Properties predicted by machine learning for possibly hypothetical materials (not calculations)

ML-r2SCANh predicts that Ga2Te3 in Cc has a static dielectric constant of 12.2. ML-r²SCAN predicts that Hf2PdSc2 in Pm has a shear modulus of 39.5 GPa. ML-r²SCAN gives Fr3 I1 O3 Te1 in #143 (temperature: 300) a mean lattice thermal conductivity with one isotope of each element at 300 K by the Boltzmann equation in r2SCAN of 0.37 W/(m K). ML-r2SCAN+U predicts that Cu3 Fe6 O15 Y1 in #204 (remark: without LO-TO splitting) has a highest zone-center phonon frequency of 629 cm⁻¹. ML-r2SCAN+rVV10 predicts that the Os(0001)–CaMoO$_{4}$(112) interface (remark: this method failed a lab check) has a work of separation of 0.99 J/m². ML-r2SCANh gives Na24 O32 P1 Sb7 in #8 a predicted band gap of 3.76 eV. ML-r2SCAN+U+rVV10 predicts that Cl24 Ga3 Rb4 Tl1 V4 in #163 has a mean electron effective mass of 4.0 electron masses. ML-r2SCAN+rVV10 predicts that glassy In$_{30.3}$Mg$_{6.1}$Si$_{4}$O$_{59.6}$ (remark: a learned potential made the glass) has a density of 6.04 g/cm³. ML-r2SCAN+U gives a neutral Pd vacancy in Ni1 O2 Pd1 in #166 (Pd-rich) a formation energy of 1.58 eV. ML-r2SCAN+rVV10 with HSE06 band edges gives cubic MgAl$_{2}$O$_{4}$(111) contacted by hexagonal Re(0001) (remark: this method failed a lab check) an electron barrier of 2.73 eV. ML-r²SCAN predicts that Ca1 Sn2 Y1 in #123 has a formation energy of -0.72 eV per atom. ML-r²SCAN predicts that an Ag2 Ga3 Sr1(010) slab in #63 has a work function of 3.74 eV. ML-r²SCAN gives Cu3 Mg2 O6 Sb1 in #12 an electronic permittivity of 4.72. ML-r2SCAN+rVV10 with HSE06 band edges gives the Au(001)–SnO$_{2}$(101) interface an electron barrier of 0.11 eV. ML-r²SCAN predicts that a largely disordered RhTi gate electrode on a-HfO$_{2}$, with 7 O/nm² at the interface (remark: a learned potential made the glass; this method failed a lab check) has an effective work function of 4.19 eV. ML-r²SCAN gives an Al1 Bi1 O3(001) slab in #9 a surface energy of 0.97 J/m². ML-r²SCAN gives glassy Si$_{31.9}$Mg$_{7}$O$_{41.5}$N$_{19.5}$ (remark: a learned potential made the glass) a formation energy of -2.24 eV/atom. ML-r²SCAN predicts that N3 Ta1 Th1 in #167 (at 300 K) has an isotopically pure lattice thermal conductivity of 4.5 W/(m K). ML-RPBE predicts that a Cu10 Sc1 Zr1(001) slab in #47 has an adsorption energy of CO by RPBE of -1.29 eV. ML-r²SCAN predicts that LuBi2O4Cl in P4/mmm has an electronic permittivity of 5.11. ML-HSE06 gives Hf2 K3 Li1 O6 in #12 a predicted band gap of 6.09 eV. an ML model of a dielectric-dependent hybrid + spin-orbit coupling gives the BaHf$_{x}$Ge$_{1-x}$O$_{3}$ (x = 0.25)/LaAl$_{x}$Lu$_{1-x}$O$_{3}$ (x = 0.75) heterojunction on YGa$_{0.25}$Lu$_{0.75}$O$_{3}$(001) (remark: this method failed a lab check) a hole barrier from the first layer into the second of -0.35 eV. ML-r²SCAN gives the Hf$_{4}$CuSi$_{4}$/β-Ga$_{2}$O$_{3}$(100) interface an interface energy of -1.92 J/m². ML-r2SCAN+rVV10 predicts that an As2 Ca1 Cd2(10$\bar{1}$1) slab in #164 (from the bulk band edges) has an ionization potential of 4.02 eV. ML-r2SCAN+rVV10 predicts that the ML Bi$_{2}$Te$_{3}$/graphite interface has a unrelaxed work of separation of 0.26 J/m². ML-r2SCAN with HSE06 band edges gives Fe incorporated on the Si sublattice in As1 P1 Si1 Zn1 in #24 (in the growth that favours it most) (remark: further charges may be stable) a formation energy with Fermi level in mid gap of 1.44 eV. ML-r²SCAN predicts that Na2Zn2O3 in P21/c has a mean lattice thermal conductivity with one isotope of each element at 300 K by the Boltzmann equation in r2SCAN of 2.02 W/(m K). ML-r2SCAN+rVV10 predicts that orthorhombic ZrSi(010) grown on orthorhombic MoP$_{2}$(010) (remark: this method failed a lab check) has a work of separation of 1.92 J/m². ML-r2SCAN+rVV10 with HSE06 band edges gives Dy incorporated on the In sublattice in Ga2 In2 N1 Sb3 Te1 Zn1 in #2 (in the growth that favours it most) (remark: further charges may be stable) a formation energy with Fermi level in mid gap of 2.09 eV. ML-r²SCAN predicts that Bi1 Ga1 Ni2 Tm2 in #122 (at 300 K) has an isotopically pure lattice thermal conductivity of 4.7 W/(m K). ML-r²SCAN gives RuW on amorphous ZrO2 (remark: a learned potential made the glass; this method failed a lab check) an effective work function of 4.21 eV. ML-r2SCAN+rVV10 predicts that tetragonal TiAlN$_{2}$(001) [rock salt (100)] grown on trigonal La$_{2}$O$_{3}$(0001), lattice match 2 (remark: this method failed a lab check) has a work of separation of 1.38 J/m².